Machine-learning estimates, not calculations

surrogate r2SCAN+rVV10 run on Pnma LaInO3(001) with an I-43d Y2C3(110) overlayer (remark: this method failed a lab check: work of separation) finished: ideal work of separation = 2.6 J/m^2
surrogate r2SCAN+rVV10 run on I23 Bi12GeO20(100) with a P43212 ZnP2(001) overlayer finished: ideal work of separation = 0.8 J/m^2
surrogate r2SCAN+rVV10 run on I41/amd WB(001) on Pnma Ni2Ge(001) finished: ideal work of separation = 4.2 J/m^2
surrogate r2SCAN+rVV10 run on P-6m2 ZrTe(10-11) with a P4/mmm TiAl(101) overlayer finished: ideal work of separation = 2.8 J/m^2